orthorhombic La8TiAl2 (Immm) by ML-r2SCAN → unscreened Drude plasma energy 2.29 eV
trigonal CaMg3Zn10Sn2Au2 (P-3m1) by ML-r2SCAN → unscreened Drude plasma energy 4.93 eV
CaTl (Pm-3m) by ML-r2SCAN → unscreened Drude plasma energy 6.76 eV
rhombohedral Ti6Al9Co14Si3 (R3) by ML-r2SCAN → unscreened Drude plasma energy 1.64 eV
trigonal ZrV8Mo3 (P3m1) by ML-r2SCAN → unscreened Drude plasma energy 3.03 eV
rhombohedral LaHf3Ni8 (R3m) by ML-r2SCAN → unscreened Drude plasma energy 2.71 eV
tetragonal Sc3TiGa12 (P4/mmm) by ML-r2SCAN → unscreened Drude plasma energy 5.89 eV
PdAuGa2 (R-3) by ML-r2SCAN → unscreened Drude plasma energy 5.19 eV
Hf3PtAl3Ge2 (P-62m) by ML-r2SCAN → unscreened Drude plasma energy 2.95 eV
cubic Hf6Al2N (Fm-3m) by ML-r2SCAN → unscreened Drude plasma energy 2.30 eV
orthorhombic La2Mg4PtCu (Amm2) by ML-r2SCAN → unscreened Drude plasma energy 3.17 eV
trigonal InHfS2 (P3m1) by ML-r²SCAN+rVV10 → unscreened Drude plasma energy 4.33 eV
tetragonal MoRh6Pt (P4/mmm) by ML-r2SCAN → unscreened Drude plasma energy 5.96 eV
ZnZr (P63/mmc) by ML-r2SCAN → unscreened Drude plasma energy 3.37 eV
Ca2FeBiH (P4/mmm) by ML-r2SCAN → unscreened Drude plasma energy 1.68 eV
trigonal ScNbCAs (P-3m1) by ML-r2SCAN → unscreened Drude plasma energy 3.15 eV